Crystal  Symmetry  Case  Functional  Remark  Result
(31-3) monoclinic Ca7MgCd2O10 surface  #8  -  ML-r2SCAN  -  ionization potential 4.34 eV
WC(10-11) [P-6m2]/TaN(100) [Fm-3m] stack  -  -  ML-r²SCAN+rVV10  this method failed a lab check  separation work 4.26 J m-2
tetragonal SrWO4  #88  Br_{O}  ML-HSE06  further charges may be stable  charge-state transition level (+/0) referenced to the VBM 3.91 eV
Cs2NaSb  R3m  (01-18) surface  ML-r²SCAN+rVV10  -  ionization potential 2.10 eV
K2CoGeSe4  I-42m  V on Co's site  ML-r²SCAN+rVV10 with HSE06 band edges  further charges may be stable  charge-state transition level (+/0) referenced to the VBM 1.39 eV
tetragonal Tl2NiF4  #139  -  ML-HSE06  -  estimated band-gap energy 4.41 eV
trigonal VRu3Si2  #164  -  ML-r2SCAN  -  incompressibility 277 GPa
(211) monoclinic NaAu9Zn3 surface  #12  -  ML-r2SCAN  -  surface energy σ 0.85 J m-2
(001) monoclinic Na3LiTc2O6 surface  #12  -  ML-r2SCAN  -  surface energy σ 1.03 J m-2
SrGa4Fe7Pd7  Immm  -  ML-r2SCAN  -  estimated band-gap energy 0.00 eV
rhombohedral AgPd2Al5O10H2  #166  -  ML-r2SCAN  -  enthalpy of formation -2.31 eV atom⁻¹
MgS0.4375Te0.5625/InAs0.375P0.625 on AlAs0.125Sb0.875(001)  -  -  ML-HSE06 + SOC  this method failed a lab check  valence band offset (MgS0.4375Te0.5625 relative to InAs0.375P0.625) -0.74 eV